Estimates for ideal, clean interfaces

| Crystal | Functional | Remark | W_sep [J m-2] |
|---|---|---|---|
| TiAl(101)/cubic perovskite-structured SrMoO3(110) | ML-r²SCAN+rVV10 | this method has passed no lab check, and failed one on pairs that react | 2.78 |
| marcasite-type CuSe2(101)/β-Mo2N(001) interface | ML-r²SCAN+rVV10 | - | 2.39 |
| CrB-type NiB(010)/tetragonal V3B2(110) interface | ML-r²SCAN+rVV10 | - | 4.77 |
| orthorhombic SrNbO3(010)/tetragonal SrGa4(101) interface | ML-r²SCAN+rVV10 | - | 1.52 |